Within ML-r²SCAN+rVV10, orthorhombic Sr<sub>3</sub>Pd<sub>4</sub>Zn<sub>4</sub> [Immm] is found to have an energy of the lowest plasmon mode of 8.5 eV.